formula	symmetry	theory	bulk modulus B0 [GPa]
Y4Ga2N	I4/mmm	ML-DFT-r2SCAN	75
Cs2CaCd2Se4	C2/m	ML-DFT-r2SCAN	26.2
Bi3TiTaO9	P2_1	ML-DFT-r2SCAN	77
MgNi4In	I222	ML-DFT-r2SCAN	141
GaGeSe	P6_3mc	ML-r2SCAN+rVV10	37.7
Y3HfMg8Zr	P42_12	ML-DFT-r2SCAN	48.5
IrPdCu3Zn3	Fd-3m	ML-DFT-r2SCAN	169
Sr5Al9Ga3Ge3	Cm	ML-DFT-r2SCAN	54